Rough figures, taken from calculations and perturbed at random

compound	symmetry	system	method	result
wurtzite GaN	P63mc	one H atom in an interstitial position immediately neighbouring a vacancy on the Ga sublattice	approximate HSE06	energy released by the reaction v_Ga(0) + H_i(+1) → v_Ga–H_i(+1) 2.43 eV
monoclinic HfO2	P21/c	nearest-neighbor pair of nitrogen on the oxygen site and an indium atom occupying a hafnium site	approximate HSE06	binding energy for In_Hf(-1) + N_O(+4) → In_Hf–N_O(+3) 1.56 eV
silicon	-	complex of Zn at a Si site and a Cr atom at an interstitial site	approximate HSE06	binding energy associated with Zn_Si(-1) + Cr_i(+1) → Zn_Si–Cr_i(0) 1.51 eV